# Properties predicted by machine learning

We ran ML-HSE06 hybrid DFT on NaNiFeF<sub>6</sub> [No. 163] and found that its optical permittivity ε<sub>opt</sub> is 2.19.
When BaCdZn<sub>2</sub>Te<sub>4</sub> [No. 121] is calculated with ML-r2SCAN and r2SCAN+rVV10, the optical permittivity ε<sub>opt</sub> is 7.82.
When HoMnPS [No. 156] is calculated with ML-HSE06 hybrid DFT, the optical permittivity ε<sub>opt</sub> is 7.77.
When Na<sub>2</sub>CdO<sub>2</sub> [No. 14] is calculated with ML-r2SCAN and HSE06, the optical permittivity ε<sub>opt</sub> is 3.38.
When Li4Ca3Ge2N6 [C2/m] is calculated with ML-r2SCANh, the optical permittivity ε<sub>opt</sub> is 4.72.
We ran ML-PBEsol+U on Sr<sub>2</sub>ZnMo<sub>2</sub>O<sub>7</sub> [No. 69] and found that its optical permittivity ε<sub>opt</sub> is 6.71.
We ran ML-r2SCAN meta-GGA on Nb2O5 [Pbam] and found that its optical permittivity ε<sub>opt</sub> is 5.04.
We ran ML-r2SCAN meta-GGA on Ba2Ge5Si3S18 [P-1] and found that its r2SCAN high-frequency relative permittivity is 4.96.
We ran ML-r2SCAN meta-GGA on La3ONSe2 [C2/m] and found that its optical permittivity ε<sub>opt</sub> is 6.00.
When InCo<sub>2</sub>Rh<sub>3</sub>Se<sub>4</sub>S<sub>4</sub> [No. 7] is calculated with ML-HSE06, on the structure from r2SCAN+rVV10, the ε<sub>∞</sub> (HSE06) is 13.9.
We ran ML-HSE06 hybrid DFT on CaMg<sub>2</sub>Mo<sub>2</sub>WF<sub>18</sub> [No. 2] and found that its optical permittivity ε<sub>opt</sub> is 2.15.
When Rb<sub>2</sub>ZnTe<sub>2</sub> [No. 72] is calculated with ML-HSE06 hybrid DFT, the optical permittivity ε<sub>opt</sub> is 4.39.
We ran ML-HSE06 hybrid DFT on Tl<sub>3</sub>AsSe<sub>3</sub> [No. 160] and found that its optical permittivity ε<sub>opt</sub> is 10.0.
When La2Hg2Te3Se [C2] is calculated with ML-HSEsol, the optical permittivity ε<sub>opt</sub> is 9.9.
We ran ML-HSE06 hybrid DFT on La<sub>2</sub>ScSbRh<sub>2</sub>O<sub>9</sub> [No. 14] and found that its optical permittivity ε<sub>opt</sub> is 5.66.
We ran ML-r2SCAN meta-GGA on ordered Zr<sub>0.5</sub>Hf<sub>0.5</sub>O<sub>2</sub> [No. 13] and found that its optical permittivity ε<sub>opt</sub> is 4.70.